La$_{2}$TiAl$_{5}$V$_{2}$Zn$_{2}$Cu$_{4}$ (P$\bar{3}$m1); ML-r2SCAN; plasma frequency 2.01 eV
TaTcIrAl (F-43m); ML-r2SCAN; plasma frequency 1.36 eV
YReCoSi$_{2}$ (P4/nmm); ML-r2SCAN; plasma frequency 3.27 eV
Y$_{4}$Nb$_{2}$Al$_{3}$C$_{3}$ (C2/c); ML-r2SCAN; plasma frequency 2.27 eV